Calculated results with some random noise added

- C in Fd-3m, As on C's site next to interstitial C: approximate HSE06 E_bind (isolated defects minus complex) for As_C^{+} + C_i^{-} -> (As_C-C_i)^{0} 4.12 eV
- 4H-CSi, complex of C-site F and Si-site vanadium: approximate HSE06 E_bind (isolated defects minus complex) for F_C^{+} + vanadium_Si^{-} -> (F_C-vanadium_Si)^{0} 2.03 eV
- OZn, complex of Zn-site Li and the Zn vacancy: approximate HSE06 (remark: Li_Zn–v_Zn(+1) can rearrange into a lower defect; a level of Li_Zn(0) may be missing; Li_Zn probably holds its hole too weakly here) E_bind (isolated defects minus complex) for Li_Zn^{0} + V_Zn^{+} -> (Li_Zn-V_Zn)^{+} 0.31 eV
- monoclinic HfO2 in No. 14, complex of Hf-site Ba and Li in an interstitial position: approximate HSE06 E_bind (isolated defects minus complex) for E_F = E_v + E_g/2 0.91 eV
- GaN, complex of Ga-site C and Ga-site Sc: approximate HSE06 E_bind (isolated defects minus complex) for C_Ga^{+} + Sc_Ga^{0} -> (C_Ga-Sc_Ga)^{+} 0.53 eV
- AlN, complex of N-site O and Al-site Sc: approximate HSE06 E_bind (isolated defects minus complex) for p-type limit, E_F = E_v 0.27 eV
- CaF2 in Fm-3m, Na on Ca's site next to Na on Ca's site: approximate HSE06 E_bind (isolated defects minus complex) for Na_Ca^{0} + Na_Ca^{+} -> (Na_Ca-Na_Ca)^{+} 0.27 eV
- AlAs, complex of Al-site Si and the As vacancy: approximate HSE06 (remark: Si_Al–v_As can rearrange into a lower defect) E_bind (isolated defects minus complex) for Si_Al^{+} + V_As^{-} + e⁻ -> (Si_Al-V_As)^{-} 1.37 eV
- HfZrO4 in Pc, Al on Hf's site next to N on O's site, an ordered alloy: approximate HSE06 (remark: the host may rearrange around Al_Hf–N_O(+6); Al_Hf–N_O(+6) may not be converged; the host may rearrange around Al_Hf(+1); the host may rearrange around N_O(+5); N_O(+5) may not be converged) E_bind (isolated defects minus complex) for Al_Hf^{+} + N_O^{5+} -> (Al_Hf-N_O)^{6+} 3.56 eV
- 2H-Se2W in No. 194, complex of Se-site N and Se-site N: approximate HSE06 (remark: N_Se–N_Se(-2) has its parts in two layers) E_bind (isolated defects minus complex) for N_Se^{-} + N_Se^{-} -> (N_Se-N_Se)^{2-} -0.27 eV
- Si, complex of a substitutional Pt impurity and a substitutional Te impurity: approximate HSE06 E_bind (isolated defects minus complex) for Pt_Si^{0} + Te_Si^{+} -> (Pt_Si-Te_Si)^{+} 1.23 eV
- sapphire (Al2O3), complex of Al-site La and Al-site Ti: approximate HSE06 E_bind (isolated defects minus complex) for neutral pair from neutral constituents 0.16 eV
- monoclinic Ga2O3, complex of Ga-site Ca and Ga-site Ti: approximate HSE06 E_bind (isolated defects minus complex) for Ca_Ga^{-} + Ti_Ga^{+} -> (Ca_Ga-Ti_Ga)^{0} 0.85 eV
- rutile GeO2 in No. 136, complex of O-site F and O-site N: approximate HSE06 (remark: F_O–N_O(+4) may not be converged) E_bind (isolated defects minus complex) for F_O^{+} + N_O^{3+} -> (F_O-N_O)^{4+} 0.18 eV
- tetragonal HfO4Si in No. 141, oxygen divacancy: approximate HSE06 E_bind (isolated defects minus complex) for V_O^{2-} + V_O^{2-} -> (V_O-V_O)^{4-} -0.66 eV
- monoclinic O2Zr, complex of Zr-site Ge and Zr-site Ta: approximate HSE06 E_bind (isolated defects minus complex) for Ge_Zr^{+} + Ta_Zr^{+} -> (Ge_Zr-Ta_Zr)^{2+} -0.03 eV
- alpha-quartz O2Si, complex of Si-site Ge and the O vacancy: approximate HSE06 (remark: Ge_Si–v_O(+2) may not be converged) E_bind (isolated defects minus complex) for Ge_Si^{0} + V_O^{2+} -> (Ge_Si-V_O)^{2+} 0.59 eV
- MgO, complex of Mg-site B and Mg-site B: approximate HSE06 E_bind (isolated defects minus complex) for B_Mg^{+} + B_Mg^{+} -> (B_Mg-B_Mg)^{2+} 0.42 eV
- A-La2O3, complex of La-site Ge and interstitial O: approximate HSE06 (remark: some electrons of Ge_La–O_i(-5) may be the host's own; the host may rearrange around Ge_La–O_i(-5)) E_bind (isolated defects minus complex) for Ge_La^{3-} + O_i^{2-} -> (Ge_La-O_i)^{5-} -0.36 eV